Neural-network predictions.

ML-r2SCAN with HSE06 band edges predicts that Ca_{Mg} in monoclinic Zr2MgCaO6 (C2/c, No. 15) (remark: further charges may be stable) has a trap level E_t − E_v (0/+1) of 0.9 eV.
ML-r²SCAN predicts that Al2Sn3 (P1) has a formation enthalpy of 0.1 eV/atom.